Machine-learning estimates, not calculations

## ZrTe2 (0001)/ThO2 (111) interface
estimated r2SCAN+rVV10 results
remark: this method failed a lab check: work of separation
work of separation: 0.58 J/m²

## Ta2Si (112)/AlF3 (10-11) interface
estimated r2SCAN+rVV10 results
remark: this method failed a lab check: work of separation
work of separation: 1.57 J/m²

## Ge (100)/LaCuOSe (101) interface
estimated r2SCAN+rVV10 results
work of separation: 0.98 J/m²

## I4/mmm TiGa3(112) on Pm-3m Ti3AlN(100)
estimated r2SCAN+rVV10 results
work of separation: 2.76 J/m²

## PdGe (011)/ZrSiSe (001) interface
estimated r2SCAN+rVV10 results
work of separation: 0.57 J/m²

## LiTl (110)/InAs (110) interface
estimated r2SCAN+rVV10 results
remark: this method failed a lab check: work of separation
work of separation: 0.97 J/m²

## C49-type TiSi2 (111)/Na (110) interface
estimated r2SCAN+rVV10 results
remark: this method has passed no lab check, and failed one on pairs that react
work of separation: 1.21 J/m²

## WSi2 (101)/CeO2 (110) interface
estimated r2SCAN+rVV10 results
remark: this method failed a lab check: work of separation
work of separation: 1.59 J/m²

## Pm-3m BaNbO3(100) on I-43d Y2C3(100)
estimated r2SCAN+rVV10 results
work of separation: 2.14 J/m²

## Fm-3m TiN(100) on I4/mmm WSi2(101)
estimated r2SCAN+rVV10 results
work of separation: 1.68 J/m²

## Pb(001) on SiO2(110) (rutile structure)
estimated r2SCAN+rVV10 results
remark: this method failed a lab check: a work of adhesion's change between two substrates
work of separation: 0.5 J/m²

## Cmcm BaPd(010) on I4/mmm Ba2HfS4(001)
estimated r2SCAN+rVV10 results
remark: this method failed a lab check: work of separation
work of separation: 0.6 J/m²

## NbIr3 (110)/Cu3NbS4 (110) interface
estimated r2SCAN+rVV10 results
remark: this method failed a lab check: work of separation
work of separation: 2.48 J/m²

## TiW (110) [bcc (110)]/FeNi3 (100) interface
estimated r2SCAN+rVV10 results
work of separation: 5.92 J/m²

## Sb2Te (0001)/BAs (111)B interface
estimated r2SCAN+rVV10 results
remark: this method failed a lab check: work of separation
work of separation: 0.51 J/m²

## Os (0001)/ZrPtGe (001) interface
estimated r2SCAN+rVV10 results
work of separation: 4.01 J/m²

## Cu3Au (100)/VN (100) interface
estimated r2SCAN+rVV10 results
work of separation: 1.97 J/m²

## Sc2C (0001)/TiB (101) interface
estimated r2SCAN+rVV10 results
work of separation: 3.38 J/m²

## C54-type TiSi2 (111)/La (111) interface
estimated r2SCAN+rVV10 results
remark: this method has passed no lab check, and failed one on pairs that react
work of separation: 2.62 J/m²

## P63/mcm Y5Ge3(10-10) on Pnma Co2Si(001)
estimated r2SCAN+rVV10 results
work of separation: 3.14 J/m²

## ZrW2 (111)/PdCu3 (111) interface
estimated r2SCAN+rVV10 results
work of separation: 4.42 J/m²

## Na (111)/CsF (100) interface
estimated r2SCAN+rVV10 results
remark: this method failed a lab check: work of separation
work of separation: 0.32 J/m²

## V2AlC (0001)/ZnWO4 (110) interface
estimated r2SCAN+rVV10 results
remark: this method failed a lab check: work of separation
work of separation: 2.95 J/m²

## Ni3Si (100)/MgGeN2 (100) interface
estimated r2SCAN+rVV10 results
remark: this method failed a lab check: work of separation
work of separation: 2.71 J/m²

## C49-type TiSi2 (001)/Li (110) interface
estimated r2SCAN+rVV10 results
remark: this method has passed no lab check, and failed one on pairs that react
work of separation: 1.85 J/m²

## F-43m TbNiSb(100) on Fm-3m NaBr(100)
estimated r2SCAN+rVV10 results
work of separation: 0.49 J/m²

## KMgF3 (110)/Re (0001) interface
estimated r2SCAN+rVV10 results
remark: this method failed a lab check: a work of adhesion's change between two substrates
work of separation: 0.58 J/m²

## bcc W (110)/CaCN2 (11-20) interface
estimated r2SCAN+rVV10 results
remark: this method failed a lab check: work of separation
work of separation: 1.19 J/m²

## LaInO3 (001)/RbLuS2 (10-14) interface
estimated r2SCAN+rVV10 results
work of separation: 0.76 J/m²

## RuAl2 (001)/Mg3Sb2 (0001) interface
estimated r2SCAN+rVV10 results
work of separation: 1.51 J/m²

## CuGaSe2 (110)/SrHfO3 (010) interface
estimated r2SCAN+rVV10 results
work of separation: 0.78 J/m²

## ZrMo2 (111)/SiC (110) (F-43m) interface
estimated r2SCAN+rVV10 results
remark: this method failed a lab check: work of separation
work of separation: 4.02 J/m²